Surrogate-model predictions

Crystal & Theory & Remark & Result \\
\hline
ZnSe(110)/Na$_2$S(110) & surrogate r2SCAN+rVV10 & - & work of separation per unit area 0.5 J/m2 \\
Pt$_2$Si(101)/Mo$_3$Ga(111) & surrogate r2SCAN+rVV10 & - & work of separation per unit area 4.5 J/m2 \\
Fd-3m LaRh2(100) on I41md TaP(001) & surrogate r2SCAN+rVV10 & - & work of separation per unit area 4 J/m2 \\
Co$_2$FeAl(111)/Ti$_5$Si$_4$(100) & surrogate r2SCAN+rVV10 & - & work of separation per unit area 4.8 J/m2 \\
AgCuS(010)/Li$_2$AgSb(110) & surrogate r2SCAN+rVV10 & - & work of separation per unit area 1.1 J/m2 \\
Pd$_7$Se$_4$(010)/Cu$_3$Al(001) & surrogate r2SCAN+rVV10 & - & work of separation per unit area 2.5 J/m2 \\
Pnma NiGe(011) on Fm-3m Pt(100) & surrogate r2SCAN+rVV10 & - & work of separation per unit area 3.6 J/m2 \\
Hf$_5$Si$_3$(0001)/Mg$_2$Si(111) & surrogate r2SCAN+rVV10 & this method failed a lab check: work of separation & work of separation per unit area 2.8 J/m2 \\
Rh(111)/Sc$_2$O$_3$(100) & surrogate r2SCAN+rVV10 & this method failed a lab check: work of separation & work of separation per unit area 1.5 J/m2 \\
C2/m Ni3Sn4(100) on P63/mmc TaS2(0001) & surrogate r2SCAN+rVV10 & - & work of separation per unit area 1.6 J/m2 \\
Ta$_3$AlC$_2$(0001)/WSi$_2$(001) & surrogate r2SCAN+rVV10 & - & work of separation per unit area 4.7 J/m2 \\
SiC$_2$N$_4$(111)/B$_6$O(0001) & surrogate r2SCAN+rVV10 & - & work of separation per unit area 1.7 J/m2 \\
ScB$_2$(0001)/RbErS$_2$(0001) & surrogate r2SCAN+rVV10 & this method failed a lab check: work of separation & work of separation per unit area 0.6 J/m2 \\
Nb$_2$C(100)/LaCu$_2$(10-11) & surrogate r2SCAN+rVV10 & - & work of separation per unit area 2.9 J/m2 \\
SrPd$_2$(100)/V$_3$B$_4$(001) & surrogate r2SCAN+rVV10 & - & work of separation per unit area 3 J/m2 \\
Pd$_3$Sn(100)/K$_3$OI(100) & surrogate r2SCAN+rVV10 & this method failed a lab check: work of separation & work of separation per unit area 1.2 J/m2 \\
Pt(111) on top of ruthenium diboride-structured OsB$_2$(110) & surrogate r2SCAN+rVV10 & this method has passed no lab check, and failed one on pairs that react & interface separation energy 4.1 J/m2 \\
ZrS$_2$(0001)/cubic ZrO$_2$(111) & surrogate r2SCAN+rVV10 & - & work of separation per unit area 0.5 J/m2 \\
Au(110)/TaTe$_4$(110) & surrogate r2SCAN+rVV10 & - & work of separation per unit area 0.9 J/m2 \\
CuGaS$_2$(101)/AlInP$_2$(100) [zincblende (110)] & surrogate r2SCAN+rVV10 & - & work of separation per unit area 1.2 J/m2 \\
Pd$_4$Se(001)/VTc(110) & surrogate r2SCAN+rVV10 & - & work of separation per unit area 4.5 J/m2 \\
Fe(110) on top of Nb-terminated aluminium diboride-structured NbB$_2$(0001) & surrogate r2SCAN+rVV10 & this method has passed no lab check, and failed one on pairs that react & interface separation energy 5.2 J/m2 \\
P213 RuSi(110) on Pbam Ca2SnO4(101) & surrogate r2SCAN+rVV10 & - & work of separation per unit area 1.8 J/m2 \\
Ba(110) on top of Si-terminated A15-structured Mo$_3$Si(110) & surrogate r2SCAN+rVV10 & this method has passed no lab check, and failed one on pairs that react & interface separation energy 2.1 J/m2 \\
TaSb$_2$(001)/ZnV$_2$O$_6$(10-1) & surrogate r2SCAN+rVV10 & this method failed a lab check: work of separation & work of separation per unit area 2.1 J/m2 \\
LiPd(10-11)/PrMg(100) & surrogate r2SCAN+rVV10 & - & work of separation per unit area 2 J/m2 \\
ZrB$_2$(11-20)/Mg$_3$BN$_3$(10-10) & surrogate r2SCAN+rVV10 & this method failed a lab check: work of separation & work of separation per unit area 2.5 J/m2 \\
YNi$_2$(110)/AlSb(110) & surrogate r2SCAN+rVV10 & this method failed a lab check: work of separation & work of separation per unit area 2.6 J/m2 \\
YMg(110)/CuTe(001) & surrogate r2SCAN+rVV10 & - & work of separation per unit area 1.7 J/m2 \\
ZrB$_2$(10-11)/TeO$_2$(100) & surrogate r2SCAN+rVV10 & this method failed a lab check: work of separation & work of separation per unit area 1.6 J/m2 \\
Pm-3m KZnF3(110) on Pna21 BeSiN2(010) & surrogate r2SCAN+rVV10 & - & work of separation per unit area 2.1 J/m2 \\
PtIn$_2$(111)/WSi$_2$(110) & surrogate r2SCAN+rVV10 & - & work of separation per unit area 2 J/m2 \\